Machine-learning estimates (not calculations).

Compound & Space group & Functional & n(0) \\
\hline
CsRb5ZnCoO5 & Cm & ML-r2SCAN+U shifted to the HSE06 gap & 1.8 \\